# ML estimates for known or invented materials

Task: estimate the ML-HSE06 + SOC result for the interface of AlGaN (Al fraction 0.75) with In0.125Al0.375Ga0.5N, (0001) orientation, at the in-plane lattice constant of GaN (remark: this method failed a lab check).
Answer: electron barrier from the first layer into the second layer -0.9 eV

Task: estimate the ML-HSE06 + SOC result for the interface of AlGaAs (Al fraction 0.6875) with GaSb, (110) orientation, at the in-plane lattice constant of InAs (remark: this method failed a lab check).
Answer: electron barrier from the first layer into the second layer 0.4 eV

Task: estimate the ML-HSE06 + SOC result for the interface of In0.125Al0.6875Ga0.1875Sb with InAs, (001) orientation, at the in-plane lattice constant of InAs (remark: this method failed a lab check).
Answer: electron barrier from the first layer into the second layer -1.4 eV

Task: estimate the ML-HSE06 + SOC result for the interface of AlAsSb (Sb fraction 0.6875) with AlGaSb (Al fraction 0.375), (001) orientation, at the in-plane lattice constant of AlAs (remark: this method failed a lab check).
Answer: electron barrier from the first layer into the second layer 0.1 eV

Task: estimate the ML-HSE06 + SOC result for the interface of Hg0.25Zn0.75S0.6875Se0.1875Te0.125 with ZnSSe (Se fraction 0.5625), (110) orientation, at the in-plane lattice constant of Ge (remark: this method failed a lab check).
Answer: electron barrier from the first layer into the second layer 0.5 eV

Q: What does ML-HSE06 + SOC give for the interface of CdSeTe (Te fraction 0.75) with CdSeTe (Te fraction 0.4375), (001) orientation, at the in-plane lattice constant of CdTe (remark: this method failed a lab check)?
A: The electron barrier from the first layer into the second layer is -0.2 eV.

Task: estimate the ML-HSE06 + SOC result for AlAs0.25Sb0.75/InSb on GaSb(001) (remark: this method failed a lab check).
Answer: electron barrier from the first layer into the second layer -0.4 eV

Q: What does ML-HSE06 + SOC give for GaSb/MgS0.1875Se0.8125 on InAs0.25P0.75(001) (remark: this method failed a lab check)?
A: The electron barrier from the first layer into the second layer is 0.1 eV.

Q: What does ML-HSE06 + SOC give for the interface of InAlN (In fraction 0.1875) with In0.3125Al0.4375Ga0.25N, (0001) orientation, at the in-plane lattice constant of GaN (remark: this method failed a lab check)?
A: The electron barrier from the first layer into the second layer is -0.7 eV.

Task: estimate the ML-HSE06 + SOC result for the interface of In0.3125Al0.3125Ga0.375As0.25P0.75 with InAlAs (In fraction 0.9375), (001) orientation, at the in-plane lattice constant of GaAs (remark: this method failed a lab check).
Answer: electron barrier from the first layer into the second layer -0.8 eV

Q: What does ML-HSE06 + SOC give for the interface of In0.4375Ga0.5625As0.9375Sb0.0625 with GaAs, (110) orientation, at the in-plane lattice constant of InP (remark: this method failed a lab check)?
A: The electron barrier from the first layer into the second layer is 0.0 eV.

Q: What does ML-HSE06 + SOC give for the interface of CdSe with AlAsSb (Sb fraction 0.75), (110) orientation, at the in-plane lattice constant of GaSb (remark: this method failed a lab check)?
A: The electron barrier from the first layer into the second layer is 1.2 eV.

Task: estimate the ML-HSE06 + SOC result for In0.5Ga0.5P/InP on GaAs(001) (remark: this method failed a lab check).
Answer: electron barrier from the first layer into the second layer -0.3 eV

Q: What does ML-HSE06 + SOC give for the interface of GaAsP (P fraction 0.4375) with AlAsSb (Sb fraction 0.25), (001) orientation, at the in-plane lattice constant of InP (remark: this method failed a lab check)?
A: The electron barrier from the first layer into the second layer is 0.3 eV.

Q: What does ML-HSE06 + SOC give for the interface of AlGaAs (Al fraction 0.5625) with GaPSb (Sb fraction 0.5), (001) orientation, at the in-plane lattice constant of GaAs (remark: this method failed a lab check)?
A: The electron barrier from the first layer into the second layer is 0.0 eV.

Task: estimate the ML-HSE06 + SOC result for the interface of AlAs with In0.125Al0.875As0.375P0.625, (001) orientation, at the in-plane lattice constant of AlP0.9375Sb0.0625 (remark: this method failed a lab check).
Answer: electron barrier from the first layer into the second layer 0.0 eV